{"compound": "amorphous As28Zn25Se47", "method": "ML-r2SCAN with HSE06's shift", "remark": "a learned potential made the glass; this method failed a lab check", "estimated Tauc bandgap Eg [eV]": 1.61}
{"compound": "amorphous Se90Zr10 oxynitride with 69% N", "method": "ML-r2SCAN with HSE06's shift", "remark": "a learned potential made the glass; this method failed a lab check", "estimated Tauc bandgap Eg [eV]": 2.82}
{"compound": "glassy HfO2-Lu2O3-Al2O3 (molar ratio 87.6:7.3:5.1)", "method": "ML-r2SCAN with HSE06's shift", "remark": "a learned potential made the glass; this method failed a lab check", "estimated Tauc bandgap Eg [eV]": 5.52}
{"compound": "amorphous Hf44Sr33Ba14Si9 oxide", "method": "ML-r2SCAN with HSE06's shift", "remark": "a learned potential made the glass; this method failed a lab check", "estimated Tauc bandgap Eg [eV]": 5.38}